Estimates for ideal, clean interfaces

surrogate r²SCAN+rVV10 gives a cubic silver bromide (110)/rhombohedral strontium nitride bromide (10-14) junction an ideal work of separation of 1.05 J/m^2.
surrogate r²SCAN+rVV10 gives a hexagonal palladium monotelluride (0001)/cubic copper(110) junction an ideal work of separation of 2.82 J/m^2.
surrogate r²SCAN+rVV10 gives Pm-3m ScAl3(111) on Fm-3m Pb(100) an ideal work of separation of 1.31 J/m^2.
surrogate r²SCAN+rVV10 gives a tetragonal iron platinum (001)/tetragonal manganese aluminum (001) junction an ideal work of separation of 6 J/m^2.
surrogate r²SCAN+rVV10 gives I41md NbAs(101) on Fm-3m Cu(111) an ideal work of separation of 2.62 J/m^2.
surrogate r²SCAN+rVV10 predicts that a hexagonal thallium(10-10)/hexagonal tungsten diselenide (0001) junction (remark: this method failed a lab check: work of separation) has an ideal work of separation of 0.46 J/m^2.
surrogate r²SCAN+rVV10 gives Pm-3m RuAl(100) on I41/amd HfSiO4(110) (remark: this method failed a lab check: work of separation) an ideal work of separation of 1.55 J/m^2.
surrogate r²SCAN+rVV10 predicts that a hexagonal LaGa₂(10-12)/cubic PdCu₃(110) junction has an ideal work of separation of 2.95 J/m^2.
surrogate r²SCAN+rVV10 gives a cubic NbRh₃(111)/cubic ZrRh₃(111) junction an ideal work of separation of 5.51 J/m^2.
surrogate r²SCAN+rVV10 predicts that a hexagonal hafnium(0001)/tetragonal dititanium nitride (111) junction has an ideal work of separation of 4.2 J/m^2.
surrogate r²SCAN+rVV10 predicts that a rhombohedral B₁₃C₂(0001)/rhombohedral boron suboxide (01-12) junction (remark: this method failed a lab check: work of separation) has an ideal work of separation of 5.13 J/m^2.
surrogate r²SCAN+rVV10 gives a cubic scandium monosulfide (100)/tetragonal niobium phosphide (001) junction an ideal work of separation of 2.24 J/m^2.
surrogate r²SCAN+rVV10 predicts that I4/mcm Ta5Si3(211) on P63/mmc MoS2(0001) (remark: this method failed a lab check: work of separation) has an ideal work of separation of 0.82 J/m^2.
surrogate r²SCAN+rVV10 gives gold(001) in contact with strontium molybdate (112) (remark: this method failed a lab check: a work of adhesion's change between two substrates) an ideal work of separation of 0.62 J/m^2.
surrogate r²SCAN+rVV10 gives a cubic vanadium nitride (100)/cubic aluminum(111) junction an ideal work of separation of 1.24 J/m^2.
surrogate r²SCAN+rVV10 gives a tetragonal iron platinum (001)/hexagonal CoSn(10-10) junction an ideal work of separation of 3.9 J/m^2.